Estimates for ideal, clean interfaces

| Compound | Functional | Remark | Work of separation [J/m²] |
|---|---|---|---|
| Na(110) on Si2N2O(010) (sinoite structure) | ML-predicted r2SCAN+rVV10 | this method failed its lab check | 1.4 |
| Y₂BiO₂(001)/SiSe₂(110) interface | ML-predicted r2SCAN+rVV10 | this method failed a lab check: work of separation | 2 |
| hexagonal Co(101̄1)/Sb(011̄5) interface | ML-predicted r2SCAN+rVV10 | - | 2.1 |
| P63/mmc Hf(10-10) on Pm-3m YbPd(111) | ML-predicted r2SCAN+rVV10 | - | 3.3 |
| PdHg(110)/RbSmSe₂(101̄4) interface | ML-predicted r2SCAN+rVV10 | this method failed a lab check: work of separation | 0.7 |
| CuTe(001)/Co₂B(101) interface | ML-predicted r2SCAN+rVV10 | - | 1.2 |
| TaN(112̄0) [P6̄m2]/PrB₆(111) interface | ML-predicted r2SCAN+rVV10 | - | 3.1 |
| TaAs(001)/ScAlN₂(110) [wurtzite (10-10)] interface | ML-predicted r2SCAN+rVV10 | this method failed a lab check: work of separation | 2.9 |
| orthorhombic CaSnO₃(100)/Si(100) interface | ML-predicted r2SCAN+rVV10 | - | 2.3 |
| RhTe(101̄0)/CaCrO₄(101) interface | ML-predicted r2SCAN+rVV10 | this method failed a lab check: work of separation | 0.5 |
| Be(101̄0)/LaOS(110) interface | ML-predicted r2SCAN+rVV10 | this method failed a lab check: work of separation | 1 |
| Nb₂AlC(0001)/La₂BiO₂(103) interface | ML-predicted r2SCAN+rVV10 | - | 2.3 |
| NbTe₂(101̄)/Ni₂Si(001) interface | ML-predicted r2SCAN+rVV10 | - | 1.5 |
| NbP(001)/CaTe(100) interface | ML-predicted r2SCAN+rVV10 | this method failed a lab check: work of separation | 1.4 |
| MoP(101̄1)/LaMg₂(110) interface | ML-predicted r2SCAN+rVV10 | - | 2.9 |
| CoAl(110) on Ta-ended TaN(0001) (ε-TaN structure) | ML-predicted r2SCAN+rVV10 | this method has passed no lab check, and failed one on pairs that react | 5.3 |
| Ir(110)/NbO(100) interface | ML-predicted r2SCAN+rVV10 | - | 5.3 |
| AgCoO₂(0001)/AlGa₃N₄(010) [wurtzite (11-20)] interface | ML-predicted r2SCAN+rVV10 | - | 2 |
| TiTe₂(0001)/TaSe₃(001) interface | ML-predicted r2SCAN+rVV10 | - | 0.3 |
| AgAlS₂(110)/Sc₂Se₃(001) interface | ML-predicted r2SCAN+rVV10 | - | 0.5 |
| PaAs₂(001)/Mg₃P₂(100) interface | ML-predicted r2SCAN+rVV10 | this method failed a lab check: work of separation | 1 |
| P6/mmm VB2(10-12) on Pnnm InS(010) | ML-predicted r2SCAN+rVV10 | this method failed a lab check: work of separation | 2.6 |
| Ca₃SnO(110)/LaVO₄(010) interface | ML-predicted r2SCAN+rVV10 | - | 1.1 |
| CoSi(110)/GeS(100) interface | ML-predicted r2SCAN+rVV10 | this method failed a lab check: work of separation | 0.9 |
| NbSe₂(0001)/SrS(100) interface | ML-predicted r2SCAN+rVV10 | this method failed a lab check: work of separation | 0.5 |
| Mo₂C(110)–Cu(111) interface | ML-predicted r2SCAN+rVV10 | this method has passed no lab check, and failed one on pairs that react | 3.3 |
| Na₂S₅(110)/GaAs(100) interface | ML-predicted r2SCAN+rVV10 | - | 0.7 |
| CaGa₂As₂(112̄0)/BiSe₂(101̄) interface | ML-predicted r2SCAN+rVV10 | - | 1 |
| Ni₃P(110)/Sn(110) interface | ML-predicted r2SCAN+rVV10 | - | 2 |
| Nb₅B₆(010)/Ti₅Si₄(001) interface | ML-predicted r2SCAN+rVV10 | - | 4.3 |
| Nb₃Al₂C(110)/Cu(110) interface | ML-predicted r2SCAN+rVV10 | - | 3.5 |
| AlN(101̄0)/NiTiO₃(101̄1) interface | ML-predicted r2SCAN+rVV10 | - | 2.1 |